Machine-learning estimates, not calculations

Crystal & Symmetry & System & Method & Remark & Result \\
\hline
HfO2 & Pca21 & Ru_i [+1], polar orthorhombic & ML-predicted HSE06 & - & migration barrier 2.63 eV \\
3C-SiC & - & Au on C's site next to Ga on C's site & surrogate HSE06 & - & binding energy (positive if they attract) (Au_C(+1) + Ga_C(0) → Au_C–Ga_C(+1)) 0.91 eV \\
silicon & - & Ni_i-Si_i pair & ML-estimated HSE06 & - & binding energy (positive if they attract) (Ni_i(0) + Si_i(-1) → Ni_i–Si_i(-1)) 0.84 eV \\
hexagonal GaN & - & P at a N site next to a C atom at an interstitial site & estimated HSE06 & shallow levels aren't counted & 0/-1 charge-state transition energy above the VBM 3.02 eV \\